Estimates for ideal, clean interfaces

With estimated r2SCAN+rVV10, we obtain for the hexagonal AuSn(10-10)/tetragonal Nb4N5(100) interface a work of separation of 1.37 J/m².
Calculations on Pm-3m HoHg(111) on Pm-3m YMg(100) with estimated r2SCAN+rVV10 yield a work of separation of 2.35 J/m².